Estimated by a model fitted to DFT

At the estimated r2SCAN level, arsenic migration by the interstitial mechanism in ZnTe (F-43m) (zinc-blende, charge -1) shows an activation energy for migration of 0.53 eV.

According to ML-estimated r2SCAN, S_O bound to a nearest-neighbour O vacancy in charge state 0 in SnO2 (P42/mnm) (rutile) has a migration barrier of 3.11 eV.